crystal & symmetry & case & method & remark & result \\
\hline
Co2SnGe & P21/c & - & ML-r²SCAN & - & ΔE$_{f}$ 0.02 eV/atom \\
CdRu$_{5}$Y$_{6}$ & Immm & - & ML-r²SCAN & - & estimated VBM–CBM gap 0.00 eV \\
InP(001)/HfMo$_{2}$ interface & - & - & ML-r²SCAN & - & interfacial energy per unit area (γ$_{int}$) -0.10 J/m2 \\
InNbO$_8$Ra$_4$ & Cmmm, #65 & - & ML-r²SCAN & - & high-frequency relative permittivity 4.36 \\
CaGaO$_{4}$B & Ccc2 & Sb incorporated on the B sublattice & ML-r²SCAN with HSE06 band edges & further charges may be stable & charge-state transition level (0/-1) referenced to the VBM 4.87 eV \\
Ti3GaBRh5 & P4/nmm & - & ML-r²SCAN & - & compression modulus 222 GPa \\
IrO$_{2}$(110)/monolayer GeS contact & - & - & ML-r²SCAN+rVV10 & - & work of adhesion W$_{adh}$ for rigid separation 2.77 J/m2 \\
Cu$_{2}$V & P$\bar{3}$m1 & - & ML-r²SCAN+D4 & - & estimated VBM–CBM gap 0.00 eV \\